These calculated values have been blurred a little, so none is exact.

Method: approximate HSE06; property: metastable transition level ε(-1/-2) measured from the VBM; structure: a F(O)-V(Zr) pair in monoclinic zirconia (remark: F_O–v_Zr can rearrange into a lower defect); value: 1.8 eV.
The approximate r²SCAN+rVV10 functional places the work of separation per unit area for AgScO2(0001) with a CsICl2(01-12) overlayer at about 0.55 J/m².
If approximate HSE06 is used for Al on Zn's site next to a vacancy of Ga in InGaZnO4 (P2/m, an ordered alloy) (remark: Al_Zn–v_Ga can rearrange into a lower defect), the resulting metastable transition level ε(0/-1) measured down from the CBM is about 1.5 eV.
The binding energy (N(O)^{+5} + Y(Zr)^{-1} → (N(O)–Y(Zr))^{+4}, positive = bound) obtained with approximate HSE06 for a N(O)-Y(Zr) pair in HZO (Pc, monoclinic, chemically ordered alloy) (remark: the host may rearrange around N_O–Y_Zr(+4); N_O–Y_Zr(+4) may not be converged; the host may rearrange around N_O(+5); N_O(+5) may not be converged) is 0.7 eV.
Density functional theory with approximate HSE06 puts the E_m (3D) for Br migration by the interstitial mechanism in CaF2 (Fm-3m, fluorite-type, charge +1) at about 1.32 eV.
If approximate HSE06 is used for an As(Ga)-Se(As) pair in gallium arsenide, the resulting binding energy (neutral defects, positive = bound) is about 0.3 eV.
With approximate HSE06, the binding energy (neutral defects, positive = bound) for F on O's site next to Y on Hf's site in HfZrO4 (Pc, an ordered alloy) is about 4.97 eV.
The activation barrier for migration along the (0 1 0) plane (upper bound) that approximate r²SCAN assigns to Fe diffusing interstitially in polar orthorhombic hafnium oxide (Pca2_1, orthorhombic, q = +3, unpaired electrons: 1) (remark: If the spin changes on the way, to 5 unpaired electrons, the barrier in r2SCAN could be as low as 2.20 eV; If the spin changes on the way, to 5 unpaired electrons, the barrier in HSE06 could be as low as 2.04 eV; If the spin changes on the way, to 3 unpaired electrons, the barrier in r2SCAN in the smaller cell could be as low as 2.30 eV) is 3.46 eV.
Within the approximate r²SCAN approximation, the shift in band alignment of Al0.5Ga0.5As with respect to GaAs for substitutional Bi on the As site at the Al0.5Ga0.5As/GaAs(001) interface (0.78×10¹⁴/cm²) takes the value -0.02 eV.
In the approximate r²SCAN description of largely disordered Au3Pb on amorphous ZrO2 with 7 O/nm² between them (remark: a learned potential made the glass), the unrelaxed work of separation is about 2.37 J/m².
At the approximate r²SCAN level, the ΔE_seg (deepest site) for the O impurity in Ni at T = 700 K is about -1.79 eV.
Property: electron injection barrier; system: NiSi2 on a H-terminated diamond(100) substrate (remark: this method failed its lab check); approximate r²SCAN with HSE06 band edges value: about 4.32 eV.
